Machine-learning estimates, not calculations

compound & method & remark & separation work [J m-2] \\
\hline
Nb₂Se (001)/LiPb (11-20) interface & ML-estimated r²SCAN+rVV10 & - & 0.84 \\
Ho (10-10)/LiCl (100) interface & ML-estimated r²SCAN+rVV10 & this method failed a lab check: work of separation & 0.48 \\
Y₆WO₁₂ (10-11)/Se (10-10) interface & ML-estimated r²SCAN+rVV10 & - & 0.77 \\
Pm-3m ZrRu(110) on I41/amd ScVO4(101) & ML-estimated r²SCAN+rVV10 & this method failed a lab check: work of separation & 2.33 \\
HoMg (110)/tetragonal ZrO₂ (101) interface & ML-estimated r²SCAN+rVV10 & this method failed a lab check: work of separation & 1.74 \\
Hf₂Si (211)/Cu (111) interface & ML-estimated r²SCAN+rVV10 & - & 3.45 \\
LaZn₅ (0001)/CoPt (001) interface & ML-estimated r²SCAN+rVV10 & - & 4.08 \\
Pt (111)/MnF₂ (100) interface & ML-estimated r²SCAN+rVV10 & this method failed a lab check: work of separation & 0.59 \\
P6/mmm ScB2(10-11) on Cmc21 Si2N2O(010) & ML-estimated r²SCAN+rVV10 & this method failed a lab check: work of separation & 2.7 \\
CoGe (100)/Al (111) interface & ML-estimated r²SCAN+rVV10 & - & 2.75 \\
FeRh (110)/tetragonal GeO₂ (100) interface & ML-estimated r²SCAN+rVV10 & this method failed a lab check: work of separation & 2.63 \\
BaS₃ (101)/SrF₂ (111) interface & ML-estimated r²SCAN+rVV10 & - & 0.38 \\
P4/mbm V3B2(110) on P4/mmm FePt(101) & ML-estimated r²SCAN+rVV10 & - & 4.82 \\
hexagonal C (0001)/WN (10-10) interface & ML-estimated r²SCAN+rVV10 & - & 0.66 \\
NbTe₂ (20-1)/TiSb₂ (112) interface & ML-estimated r²SCAN+rVV10 & - & 0.67 \\
Ni₃Sn₄ (20-1)/Mo (111) interface & ML-estimated r²SCAN+rVV10 & - & 3.61 \\